About these data: all values are estimated by a machine-learned model of the named method and are neither calculated nor measured. Some random noise has been added.

For the segregation energy per dopant atom of a single Zr interstitial at the buried interface of Lu (hcp)-covered SiGe(001) (remark: an idealized interface), estimated r2SCAN yields -1.61 eV.
Estimated r2SCAN predicts the segregation energy (negative when the best interface site is more stable than a site inside the semiconductor) for the Zn_i defect at the plane of contact between Er (hcp) and Si(111) (remark: an idealized interface) to be -2.4 eV.
The short answer is that the estimated r2SCAN relaxed separation work (lower of the values for leaving the impurity on the film or on the substrate) for an overlayer of Rh(111) on monazite-type LaPO4(010) with 0.20 ML of C at the buried interface (remark: not checked against measurements) is 0.2 J/m².
The estimated r2SCAN segregation energy (energy change on moving the dopant from inside the semiconductor to its most stable interface site) for one P atom in place of a host Ge atom where Hf5Si3 (Mn5Si3 type) meets Ge(110) (remark: an idealized interface) is about -1.9 eV.
Result for Be substituting for Ge placed at the amorphous TiO2-on-Ge(001) interface (remark: an idealized interface; a learned potential made the glass), estimated r2SCAN level, interfacial dopant segregation energy: -1.9 eV.
Within estimated r2SCAN, the energy of segregation (dopant at the optimal interface site minus dopant in the semiconductor) for Be on a host lattice site placed at the TaIr3-on-Si(001) interface (remark: an idealized interface) comes to about -2.1 eV.
When Cu occupying one Si site and Ga at a site normally held by Si on neighbouring sites in hafnon, HfSiO4 is treated with estimated HSE06, the association energy (energy released on pairing, with all species neutral) is 0.4 eV.
Result for P on the Zr sublattice and the Ag_i defect on neighbouring sites in monoclinic ZrO2, estimated HSE06 level, neutral-pair binding energy (positive when the pair is more stable than its separate neutral parts): 1.2 eV.
Our estimated HSE06 estimate of the neutral-pair binding energy for a defect pair in GaSb with a single Sb vacancy next to the Bi_Sb substitutional defect is 0.7 eV.
Checked the estimated HSE06 binding energy (drop in energy from two distant neutral defects to one neutral pair) for a complex of the Re-on-Si substitution and Br on the Si sublattice at nearest-neighbour separation in SiGe (F-43m) and got 1.7 eV.
In the case of the Si-on-Ca substitution as a nearest neighbour of substitutional Ba on the Ca site in fluorite CaF2, the binding energy (neutral pair relative to its separate neutral parts, positive if bound) from estimated HSE06 is about 1.6 eV.
The value we adopt for the estimated HSE06 defect-defect binding energy of the first-neighbour pair formed by Cu at a site normally held by Ge and a single La atom replacing Ge in SiGe (remark: all defects neutral) is 1.15 eV.
Entry for In(101) bonded to FeB-type HfSi(111) with Cl at a dose of 2.1e14 cm^-2 in between (remark: this method has passed no lab check, and failed one on pairs that react): estimated r2SCAN+rVV10 relaxed separation work (lower of the values for leaving the impurity on the film or on the substrate) = 0.9 J/m2.
Estimated HSE06 | a pair of adjacent defects in monolayer MoSe2 comprising one N atom in place of a host Se atom and an extra Cr atom on the monolayer | pair binding energy (neutral charge states, negative if unbound) | 1.26 eV
The estimated r2SCAN+rVV10 work of separation after relaxation for Sn(100) deposited over F at a coverage of 0.50 ML on B-type pentoxide-type Ta2O5(100) (remark: this method failed a lab check: a work of adhesion's change between two substrates) is about 1.25 J/m².
For Ni(111) bonded to AlN(10-10) (wurtzite structure) with a sheet density of 5.7e14 H atoms per cm² in between (remark: this method failed its lab check), estimated r2SCAN+rVV10 gives the relaxed work of adhesion as 2.06 J/m².
